* MgIr4In2Ge4 [I-42m]: ML-r²SCAN (remark: without LO-TO splitting) top zone-centre optical mode 324 1/cm
* GaMoO4 [I41md]: ML-r2SCAN+U (remark: without LO-TO splitting) top zone-centre optical mode 838 1/cm
* CaMgO2 (calcium magnesium dioxide) [Pnma]: ML-r2SCANh (remark: without LO-TO splitting) top zone-centre optical mode 671 1/cm
* Ca2CuSi2O7 [P-421m]: ML-r²SCAN (remark: without LO-TO splitting) top zone-centre optical mode 1042 1/cm
* NaTiVF6 [C2/c]: ML-r2SCAN+U (remark: without LO-TO splitting) top zone-centre optical mode 543 1/cm
* Dy2Ti2O7 (dysprosium dititanate) [P-1]: ML-r2SCAN0 (remark: without LO-TO splitting) top zone-centre optical mode 871 1/cm
* VB4Se7 [C2/c]: ML-r2SCAN+U (remark: without LO-TO splitting) top zone-centre optical mode 703 1/cm
* Rb2KCoF6 [Immm]: ML-r2SCAN+U (remark: without LO-TO splitting) top zone-centre optical mode 529 1/cm
* Pr(CH3ON)2(HCO2)3 [C2]: ML-r²SCAN (remark: without LO-TO splitting) top zone-centre optical mode 3566 1/cm
* KIn3Ag2Se2S4 [I4/mcm]: ML-r2SCAN+rVV10 (remark: without LO-TO splitting) top zone-centre optical mode 337 1/cm
* C7H11N3O5 [P21]: ML-r²SCAN (remark: without LO-TO splitting) top zone-centre optical mode 3468 1/cm
* Zn3Ta2O8 [C2/c]: ML-r²SCAN (remark: without LO-TO splitting) top zone-centre optical mode 823 1/cm
* C14H8CuF4N4O4 [P-1]: ML-r2SCAN+rVV10 (remark: without LO-TO splitting) top zone-centre optical mode 3329 1/cm
* NaSrErO3 [R-3m]: ML-r²SCAN (remark: without LO-TO splitting) top zone-centre optical mode 520 1/cm
* K3Mn5Mo6O27 [I-4c2]: ML-r2SCAN+U (remark: without LO-TO splitting) top zone-centre optical mode 973 1/cm
* NaSr2ReO6 [I4/m]: ML-r²SCAN (remark: without LO-TO splitting) top zone-centre optical mode 831 1/cm